A fitted model's guesses for materials that may not exist (not first-principles results)

WSSe monolayer (S side down) contacted by Au(111) was studied in ML-r2SCAN+rVV10, where its unrelaxed work of separation W_sep equals 0.6 J/m^2. Bi8Ag7CuO12 in P-42m, tetragonal was studied in ML-r2SCAN+rVV10, where its plasma energy equals 1.9 eV. Within ML-r2SCAN, GaLiTeS in I212121, orthorhombic is found to have a high-frequency dielectric constant ε_∞ (r2SCAN) of 5.6. Within ML-HSE06, a vacant Se site in Ge4Se3Te in P-1, triclinic (remark: further charges may be stable) is found to have an ε(0/1-) − E_v of 0.6 eV. Within ML-r2SCANh, PtMoV7Nb7O40 in Cm, monoclinic is found to have a heat of formation of -2.5 eV/atom. Within ML-HSE06, the (103) surface of Rb2YbCl4 in I4/mmm (from the bulk band edges) is found to have an E_vac − E_VBM of 4.0 eV. Within ML-r2SCAN, the diamond(100)/Zr3Ir interface is found to have a specific interface energy γ_i of 2.8 J/m^2. Ag4Cr2Mn3Na2C4O18 in R-3, rhombohedral was studied in ML-r2SCAN+U (remark: without LO-TO splitting), where its ω_max(Γ) equals 1360 1/cm. Within ML-RPBE, the (101) surface of HfThN2Te in Pmmm, orthorhombic is found to have a CO adsorption energy (RPBE) of -0.8 eV. Within ML-r2SCAN+rVV10, In45Si14Te41 glass (remark: a learned potential made the glass) is found to have a formation energy of -0.1 eV/atom. Zn6ScY2 in P6/mmm, hexagonal was studied in ML-r2SCAN, where its heat of formation equals -0.4 eV/atom. Within ML-r2SCAN+rVV10, Ag4As31Ga31Se34 glass (remark: a learned potential made the glass) is found to have a material density of 5.1 g/cm^3.